{"formula": "Ta2Pt2InGa", "sg": "P-4m2, #115", "xc": "ML-DFT (r2SCAN)", "shear modulus G [GPa]": 73}
{"formula": "Ba3Ag3Al", "sg": "C2/m, #12", "xc": "ML-DFT (r2SCAN)", "formation energy from the elements [eV/atom]": -0.24}